* Ca2GaF7 [No. 14]: ML-DFT (r2SCAN) me* (DOS) 0.62 m_0